# Machine-learning estimates for materials that may not exist (not simulated directly)

Fe6Ni5Ga (space group Immm) by ML-DFT (r2SCAN) => incompressibility 185 GPa
ordered Ti<sub>0.5</sub>Hf<sub>0.5</sub>O<sub>2</sub> (space group P2/c) by ML-r2SCANh => predicted VBM–CBM gap 4.44 eV
SrAgSeF (space group P4/nmm) by ML-DFT (r2SCAN) => electronic dielectric constant 5.16
Mn<sub>3</sub>Rh electrode on a-HfO<sub>2</sub> by ML-DFT (r2SCAN) (remark: a learned potential made the glass; this method failed a lab check) => Φ<sub>m</sub>,eff 4.22 eV
AcTiSi3 (space group C2/m), (001) surface by ML-DFT (r2SCAN) => surface energy per unit area 1.05 J/m2
Ba<sub>2</sub>CaGa<sub>4</sub>O<sub>9</sub> (space group P-31m), (11-22) face by ML-DFT (r2SCAN) => valence band maximum below the vacuum level 5.21 eV
AlInN<sub>2</sub>(010) [wurtzite (10-10)] with a Ti(10-10) overlayer by ML-r2SCAN+rVV10 (remark: this method failed a lab check) => ideal work of separation (W<sub>sep</sub>) 4.21 J/m2
La3Al27Co8Ni6Pt10 (space group I41/amd) by ML-r2SCAN, from the Fermi surface => average unscreened plasma frequency 2.49 eV